Crystal & Symmetry & System & Functional & Remark & Result \\
\hline
TiAu2Cs2Te4 & P42/mcm, no. 132 & - & ML-r2SCAN & - & high-frequency dielectric constant 7.4 \\
PtP & R3m, no. 160 & (02-21) face & ML-r2SCAN & - & work function Φ 5.2 eV \\
CsSnHg2F11 & P21/c & (011) surface & ML-r2SCAN & - & surface energy 0.2 J m-2 \\
platinum (Pt) & P63/mmc, no. 194 & dilute-limit Ti incorporation & ML-r2SCAN & - & E_sol relative to the pure solute element -4.0 eV \\
non-crystalline 55.5TiO2–20.6B2O3–8.4Nb2O5–15.5ZrO2 (mol%) & - & - & ML-r²SCAN+rVV10 & a learned potential made the glass & elastic modulus 92 GPa \\
LiMn2Fe5CuO14 & P212121 & - & ML-r²SCAN+U & - & formation energy per atom -1.6 eV/atom \\
Sr2Cu(As4)(OH)6·6H2O & P-1, no. 2 & (010) face, from the bulk band edges & ML-r²SCAN+rVV10 & - & ionisation energy 5.3 eV \\
Y4SbAsTe2 & P2/m, no. 10 & - & ML-r²SCAN+rVV10 & - & estimated band gap 0.0 eV \\
Sb(0001) on IrSi(010) (MnP structure) & - & - & ML-r²SCAN+rVV10 & this method failed a lab check & interface separation energy 1.4 J m-2 \\
Na (110) on a rock salt-structured CaO (001) substrate & - & - & ML-r²SCAN+rVV10 with HSE06 band edges & - & electron barrier height 1.9 eV \\
crystalline W3HfN4 on amorphous ZrO2 with 2 O/nm² between them & - & - & ML-r2SCAN & a learned potential made the glass; this method failed a lab check & gate electrode EWF 4.0 eV \\
Au2RuSr4C & P63/mmc, no. 194 & - & ML-r2SCAN & - & formation energy per atom -0.4 eV/atom \\
Fr2Pd3S4 & Fmmm & - & ML-r²SCAN and r²SCAN+rVV10 & - & static dielectric constant 9 \\
tetragonal YSi2 (001) on NaGaSe2 (10-14) (R-3m) & - & - & ML-r²SCAN+rVV10 & this method failed a lab check & work of separation per unit area 0.6 J m-2 \\
Ta3N & Pnma & (010) surface & ML-LDA & - & work function Φ 4.2 eV \\
Fm-3m Li2S(111) on Fm-3m Rb2PoCl6(111) & - & - & ML-r²SCAN+rVV10 & this method failed a lab check & work of separation per unit area 0.3 J m-2 \\
zirconium pyroarsenate (ZrAs2O7) & C2/c, no. 15 & - & ML-r2SCAN & - & effective hole mass 5 m0 \\
Ti6Y & R-3 & (10-17) surface & ML-r2SCAN & - & work function Φ 3.5 eV \\
MgSiRu & P63/mmc & - & ML-r²SCAN, quasi-harmonic to first order & - & αV/3 at 300 K (r2SCAN) 10 ppm/K \\
Mo (110)/ML MoSSe (S side down) & - & - & ML-r²SCAN+rVV10 with HSE06 band edges & this method failed a lab check & electron barrier height 0.6 eV \\
Al3BaGe & P4/mmm, no. 123 & - & ML-r2SCAN & without LO-TO splitting & top zone-centre optical mode 321 cm⁻¹ \\
K3AgRu2O8 & C2/c & - & ML-r2SCAN & - & effective hole mass 14 m0 \\
ZrSiSe (001) on Ti4O5 (101), coincidence cell 3 & - & - & ML-r²SCAN+rVV10 & this method failed a lab check & work of separation per unit area 2.0 J m-2 \\
ZnIn4As4Se & R3m & Zn and In on each other's sites, charge: 0 & ML-r²SCAN+rVV10 & - & defect formation energy E_form of a closely spaced antisite pair 0.1 eV \\